# Properties predicted by machine learning

[ML-r2SCAN] Y2Cu3Zn8Si6 [R-3m]: room-temperature resistivity = 18.6 μΩ cm
[ML-PBEsol] Sc3BO2 [P63/mmc]: room-temperature resistivity = 59 μΩ cm
[ML-r2SCAN] ZrTi2Pd [Cmcm]: room-temperature resistivity = 54 μΩ cm
[ML-r2SCAN] KPd5As3 [Cmcm]: room-temperature resistivity = 79 μΩ cm
[ML-r2SCAN] AgSn2Bi3 [P21/m]: room-temperature resistivity = 49 μΩ cm
[ML-PBEsol] InHf3N2 [P63/mmc]: room-temperature resistivity = 61 μΩ cm
[ML-r2SCAN] Ti4BiC2 [Cmcm]: room-temperature resistivity = 46.1 μΩ cm
[ML-PBEsol with spin–orbit coupling] Y10Nb3Ga2TeS12 [P4/mmm]: room-temperature resistivity = 52 μΩ cm
[ML-r2SCAN] Na2MnZn4Ag2Sn [P3m1]: room-temperature resistivity = 31.2 μΩ cm
[ML-PBEsol with spin–orbit coupling] Pd3In2As [P4122]: room-temperature resistivity = 31.9 μΩ cm
[ML-r2SCAN] LiZn2PdAu2 [R-3m]: room-temperature resistivity = 8.8 μΩ cm
[ML-r2SCAN] ZrZnGe [Pnma]: room-temperature resistivity = 31.4 μΩ cm
[ML-r2SCAN] Mn5Ge3 [Cmcm]: room-temperature resistivity = 79 μΩ cm
[ML-r2SCAN] V3Fe2 [P4/mmm]: room-temperature resistivity = 23.3 μΩ cm
[ML-r2SCAN] Pt3CTe [R-3]: room-temperature resistivity = 34.3 μΩ cm
[ML-r2SCAN] Sr3As [R-3m]: room-temperature resistivity = 32.5 μΩ cm
[ML-PBEsol] Ga11Ag4Au4 [I4/mmm]: room-temperature resistivity = 19.6 μΩ cm
[ML-PBEsol] Mn4CuZnN2 [Amm2]: room-temperature resistivity = 79 μΩ cm
[ML-r2SCAN] dititanium nitride [P-31m]: room-temperature resistivity = 37.6 μΩ cm
[ML-r2SCAN] CuZn3 [Pnma]: room-temperature resistivity = 6.9 μΩ cm
[ML-r2SCAN] La2Ag6B [Fm-3m]: room-temperature resistivity = 47 μΩ cm
[ML-PBEsol] NiRu4 [I4/m]: room-temperature resistivity = 18.0 μΩ cm
[ML-PBEsol] Cu2MnS3 [Fdd2]: room-temperature resistivity = 63 μΩ cm
[ML-r2SCAN] Zr2Sc3TaGa4Ni3 [C2/m]: room-temperature resistivity = 112 μΩ cm